Surrogate-model predictions

| compound | theory | remark | work of separation [J/m2] |
|---|---|---|---|
| Ag(111) (Fm-3m)/Ru2B3(10-11) (P63/mmc) interface | ML-estimated r²SCAN+rVV10 | - | 2.73 |
| Tm(0001) (P63/mmc)/Y5Ge3(10-10) (P63/mcm) interface | ML-estimated r²SCAN+rVV10 | - | 2.47 |
| Cr(111) (Im-3m)/Al2O3(0001) (R-3c) interface | ML-estimated r²SCAN+rVV10 | this method failed a lab check: work of separation | 2.17 |
| Fm-3m Pd(111) on F-43m ZnSe(111)B | ML-estimated r²SCAN+rVV10 | this method failed a lab check: work of separation | 1.62 |
| Sr(001)/MgSiN2(100) (β-NaFeO2 type) interface | ML-estimated r²SCAN+rVV10 | this method failed its lab check | 1.64 |
| CaSnO3(0001) (R-3)/PtF4(100) (Fdd2) interface | ML-estimated r²SCAN+rVV10 | - | 1.13 |
| Zr3O(0001) (R-3c)/Co2MnAl(100) (Fm-3m) interface | ML-estimated r²SCAN+rVV10 | - | 4.39 |
| Fdd2 Au2O3(010) on Pnma GeSe(001) | ML-estimated r²SCAN+rVV10 | - | 1.73 |
| LaMg(110) (Pm-3m)/Rb2PtCl6(110) (Fm-3m) interface | ML-estimated r²SCAN+rVV10 | this method failed a lab check: work of separation | 2.31 |
| Ia-3 Dy2O3(110) on R-3 ZnTiO3(10-14) | ML-estimated r²SCAN+rVV10 | - | 1.89 |
| HfTe3(001) (P21/m)/YGe3(010) (Cmcm) interface | ML-estimated r²SCAN+rVV10 | - | 1.71 |
| Li(110)/Al-terminated AlB2(0001) (aluminium diboride type) interface | ML-estimated r²SCAN+rVV10 | this method has passed no lab check, and failed one on pairs that react | 1.55 |
| Cu(100) (Fm-3m)/Th(111) (Fm-3m) interface | ML-estimated r²SCAN+rVV10 | - | 3.02 |
| Zr5Te4(110) (I4/m)/AlN(10-10) (P63mc) interface | ML-estimated r²SCAN+rVV10 | this method failed a lab check: work of separation | 1.06 |
| Pnma NiSi(001) on Pnma Cr3C(001) | ML-estimated r²SCAN+rVV10 | - | 4.98 |
| Ac(100) (Fm-3m)/KBr(100) (Fm-3m) interface | ML-estimated r²SCAN+rVV10 | this method failed a lab check: work of separation | 0.3 |